Q: What does ML-r²SCAN+rVV10 give for amorphous P4Se58S38 (remark: a learned potential made the glass)?
A: The formation energy per atom is 0.09 eV/atom.

Q: What does ML-r²SCAN+rVV10 give for amorphous Hf0.57In0.43O1.785 (remark: a learned potential made the glass)?
A: The formation energy per atom is -2.96 eV/atom.

Task: estimate the ML-r²SCAN+rVV10 result for amorphous Si0.52Y0.48O1.76 (remark: a learned potential made the glass).
Answer: formation energy per atom -3.42 eV/atom

Q: What does ML-r²SCAN give for amorphous Zr64Ga27Ni9 (remark: a learned potential made the glass)?
A: The formation energy per atom is -0.31 eV/atom.

Task: estimate the ML-r²SCAN+rVV10 result for amorphous Sr0.43Y0.35La0.11Sc0.11O1.285 (remark: a learned potential made the glass).
Answer: formation energy per atom -3.45 eV/atom

Task: estimate the ML-r²SCAN+rVV10 result for amorphous Sb58Al34Zn8 oxide (remark: a learned potential made the glass).
Answer: formation energy per atom -2.01 eV/atom

Task: estimate the ML-r²SCAN result for amorphous Si68W32 (remark: a learned potential made the glass).
Answer: formation energy per atom 0.16 eV/atom

Task: estimate the ML-r²SCAN+rVV10 result for amorphous Al83Hf17 oxide (remark: a learned potential made the glass).
Answer: formation energy per atom -3.32 eV/atom

Q: What does ML-r²SCAN+rVV10 give for amorphous Sr0.58La0.42O1.21 (remark: a learned potential made the glass)?
A: The formation energy per atom is -3.21 eV/atom.

Task: estimate the ML-r²SCAN+rVV10 result for amorphous Sb6Si17Te77 (remark: a learned potential made the glass).
Answer: formation energy per atom 0.04 eV/atom

Q: What does ML-r²SCAN+rVV10 give for amorphous Pb0.35Nb0.29Hf0.18Bi0.18O1.705 (remark: a learned potential made the glass)?
A: The formation energy per atom is -2.41 eV/atom.

Task: estimate the ML-r²SCAN+rVV10 result for amorphous Ge25Mo49Se26 (remark: a learned potential made the glass).
Answer: formation energy per atom -0.10 eV/atom

Task: estimate the ML-r²SCAN+rVV10 result for amorphous Si54H36B10 at 2.323 g/cm³ (remark: a learned potential made the glass).
Answer: formation energy per atom 0.24 eV/atom

Q: What does ML-r²SCAN+rVV10 give for amorphous Ge27Se44Si9Ta20 (remark: a learned potential made the glass)?
A: The formation energy per atom is -0.38 eV/atom.

Q: What does ML-r²SCAN+rVV10 give for amorphous Ba0.7Sn0.2Al0.1O1.25 (remark: a learned potential made the glass)?
A: The formation energy per atom is -2.75 eV/atom.

Q: What does ML-r²SCAN+rVV10 give for amorphous Y0.51Hf0.49O1.745 (remark: a learned potential made the glass)?
A: The formation energy per atom is -3.77 eV/atom.